This document contains no calculations or measurements, only machine-learned estimates of what each named method would give. Some random noise has been added.

Result for SiC (F-43m) with the Ge-on-Si substitution sitting right next to Ba substituting for Si (remark: all defects neutral), surrogate HSE06 level, pair binding energy: about 0.1 eV.
For the pair binding energy (neutral charge states, negative if unbound) of the centre in wurtzite ZnO resulting from the capture of Zr at an interstitial site by the O vacancy, surrogate HSE06 yields about 1.00 eV.
Here the pair binding energy (neutral charge states, negative if unbound) for one Au atom in place of a host Te atom as a nearest neighbour of the Cu adatom in monolayer MoTe2 is given by surrogate HSE06 as 1.2 eV.
Note that the surrogate HSE06 binding energy for the W interstitial and B at an interstitial site in adjacent positions in the AlN (P63mc) lattice (remark: all defects neutral) is 1.4 eV.
For the nearest-neighbour pair of interstitial Pd and Zr occupying one Ga site in Ga2O3, surrogate HSE06 gives the pair binding energy (energy of the isolated neutral defects minus that of the neutral pair) as 0.98 eV.
The pair binding energy (neutral charge states, negative if unbound) for the Cl_Se substitutional defect and one Sb atom in place of a host Se atom on neighbouring sites in monolayer WSe2, according to surrogate HSE06, is 1.7 eV.
For the pair binding energy (energy of the isolated neutral defects minus that of the neutral pair) of substitutional Si on the Mo site and substitutional Sn on the Te site in adjacent positions in the monolayer MoTe2 lattice, surrogate HSE06 yields 1.4 eV.
The short answer is that the surrogate HSE06 defect-pair binding energy (all species neutral, positive for attraction) for the Ni_i defect and Bi at a site normally held by C on neighbouring sites in diamond is 1.8 eV.
Evaluating the defect-pair binding energy for a single O vacancy as a nearest neighbour of the Be-on-Sn substitution in rutile SnO2 (remark: all defects neutral) with surrogate HSE06 gives 4.1 eV.
Density functional theory with surrogate HSE06 puts the neutral-state binding energy for Pt at an interstitial site with the H interstitial as its nearest neighbour in zinc-blende BAs at 1.8 eV.
The surrogate HSE06 prediction for the neutral complex binding energy of the nearest-neighbour configuration of a vacant Zn site and one Fe atom in place of a host In atom in crystalline InGaZnO4, with Ga and Zn ordered in rows is about 0.7 eV.
Entry for a pair of adjacent defects in SiC (F-43m) comprising a single Pt interstitial and H at a site normally held by C: surrogate HSE06 defect-pair binding energy (all species neutral, positive for attraction) = 6.8 eV.
Q: What is the surrogate HSE06 binding energy (neutral pair relative to its separate neutral parts, positive if bound) for the Zn interstitial and a single Al atom replacing B on neighbouring sites in BN (F-43m)? A: about 0.5 eV.
Note on substitutional As adjacent to one Mo atom in an interstitial position in diamond: neutral complex binding energy with surrogate HSE06 is 1.20 eV.
In the case of the first-neighbour pair formed by Br on the S sublattice and an interstitial Nb atom in WS2 (P63/mmc), the neutral complex binding energy from surrogate HSE06 is 0.1 eV.
The table lists the surrogate HSE06 binding energy (drop in energy from two distant neutral defects to one neutral pair) for the first-neighbour pair formed by a single H interstitial and one H atom in an interstitial position in polar orthorhombic HfO2 as 1.3 eV.
For a pair of adjacent defects in HfO2 (P21/c) comprising the Au interstitial and Au on the Hf sublattice, surrogate HSE06 gives the pair binding energy (neutral charge states, negative if unbound) as 2.12 eV.
In surrogate HSE06, the pair binding energy (energy of the isolated neutral defects minus that of the neutral pair) associated with a single Sr atom replacing Ge next to the Mo interstitial in rutile GeO2 is about 5.7 eV.
